Rough figures, taken from calculations and perturbed at random

approximate HSE06 run on monoclinic HfO2, complex of substitutional C on the O sublattice and a Ca atom occupying a Hf site (remark: the host may rearrange around C_O–Ca_Hf(+1)) finished: transition level above valence band (+1/0) = 3.16 eV